Estimates, from a fitted model

compound | ML-estimated C11 [GPa]
AgB: 190
thallium copper oxide Tl₂CuO₄: 180
Mg0.9Mn0.1: 70
intermetallic La₂Er₂₆Sn₁₁Co₈: 120
intermetallic SrTm₂: 40
Ca₆GeO₈ (Fm-3m, #225): 210
HfW2Se8 (P213): 58
intermetallic V₀.₆Ta₀.₄: 260
Ti0.14V0.86: 200
Al0.08Rh0.92F3: 90
intermetallic Li₀.₃Cd₀.₇: 71
I₅SnTb: 30
intermetallic TaVFe: 340
intermetallic Hg₂Sm: 120
indium cobalt oxide In₂CoO₄: 230
double perovskite Cs₂CuBiBr₆: 38
europium strontium telluride Eu₀.₉₄Sr₀.₀₆Te: 90
Zn₀.₇₄Fe₀.₁₇₁Cd₀.₀₀₉Mg₀.₀₈Al₁.₉₉O₄ (Fd-3m, #227): 290
intermetallic Au₀.₉₆Pd₀.₀₄Bi: 100
ZrMn: 150
intermetallic Co₀.₂₇Au₀.₇₃: 190
intermetallic Ta₀.₈₇W₀.₁₃ (Im-3m, #229): 290
rubidium lead chloride RbPbCl₃: 38
Zr2.7Nb0.3Si: 220